Estimates from a network trained on simulations for known or invented materials (not first-principles results).

ML-r²SCAN+rVV10 run on In3As2P (Cmc21), neutral In vacancy, In-rich finished: formation energy = 3.89 eV
ML-r2SCAN meta-GGA run on La2Sn5 on AlN(000-1) finished: interface energy = 1.45 J/m²
ML-r²SCAN with HSE06 band edges run on germanium(110) covered by FeCo2Al (remark: this method failed a lab check) finished: electron barrier = 0.48 eV
ML-r2SCAN meta-GGA run on cubic Ti8ReAg7 (Pm-3m) finished: predicted band gap = 0.00 eV
ML-r2SCAN meta-GGA run on monoclinic TiSnO4 (Cm) finished: hole mass = 1.85 m_e
ML-r2SCAN meta-GGA run on CrMn2Pd (Pmma) finished: plasma frequency = 3.56 eV
ML-r2SCAN meta-GGA run on Ga3Cu4SbO2 (I4mm), (103) surface finished: work function = 4.55 eV
ML-r²SCAN+rVV10 run on a-Hf0.45Zn0.29Y0.26O0.98N0.4 (remark: a learned potential made the glass) finished: Young's modulus = 125 GPa
ML-r2SCAN meta-GGA run on a-PbO-Bi2O3 (molar ratio 88.9:11.1) (remark: a learned potential made the glass) finished: static dielectric constant = 19.6
ML-r²SCAN+U run on Li3V2F12·12H2O (P-1) finished: bulk modulus = 23.1 GPa
ML-r²SCAN with HSE06 band edges run on monoclinic Cs2Tl2Se3 (C2/m), cesium vacancy defect (Vac_{Cs}) (remark: further charges may be stable) finished: transition level above valence band (0/-1) = 0.18 eV
ML-r2SCAN meta-GGA run on La8RhPt2 (C2/m) finished: predicted band gap = 0.00 eV